Q: What does ML-r²SCAN give for a neutral Ta vacancy in Li2TaNbO6 (space group R3) (Ta-rich)?
A: The ΔEf is 15.25 eV.

Q: What does ML-r²SCAN give for La31 V1 (space group I4/mmm)?
A: The bulk modulus B is 22.9 GPa.

Q: What does ML-r2SCAN+rVV10 give for the (100) surface of Ga2 P3 Tl1 (space group C2)?
A: The surface energy σ is 0.82 J m-2.

Q: What does ML-r²SCAN give for the (121) surface of Ti3Co4Ge4 (space group Immm)?
A: The N adsorption energy (r2SCAN) is -1.21 eV.

Q: What does ML-r²SCAN give for a HfTl/a-HfO2 gate stack (remark: a learned potential made the glass)?
A: The unrelaxed W_sep is 1.70 J m-2.

Q: What does ML-r²SCAN give for Ga2 O6 Rb3 Rh1 (space group C2/m)?
A: The formation enthalpy is -1.64 eV/atom.

Task: estimate the ML-r2SCAN with hybrid band edges result for the a-Hf0.6Zr0.4O2/1L-MoTe2 interface (remark: a learned potential made the glass; this method failed a lab check).
Answer: electron barrier height 1.55 eV

Q: What does ML-r²SCAN give for an isolated Cu solute atom in bcc elemental chromium?
A: The ΔH_sol (elemental solute reference) is 0.90 eV.